Estimates, from a fitted model

# ML-estimated work function [electron-volts]; ML-estimated Debye temperature θ_D [K]; ML-estimated nanoindentation hardness [GPa]; ML-estimated highest phonon frequency [cm⁻¹]; ML-estimated linear thermal expansion coefficient [10⁻⁶/K]
Er0.4Y0.6 | 3.14 200 0.51 143 10
Zn0.6Sn1.4N2 | 4.67 440 10.5 673 7.7
CsTe2Bi0.9Ga0.1 | 4.24 130 0.80 157 26
Ba2NF | 2.26 220 3.05 341 17
Cs2Tm2In2S7 | 3.95 190 2.16 356 16
P0.98Sb0.02 | 4.42 310 3.80 495 9
CoN2Sn | 4.66 450 9.4 724 8
AgPdRhS4 | 5.13 240 3.00 389 9
La0.94Cu0.06B5.86 | 2.92 750 24.1 1182 6.3
ZrS0.2Se1.8 | 5.31 220 1.92 294 14
Mo2Bi3Ag3In2O20 | 5.96 300 4.42 780 9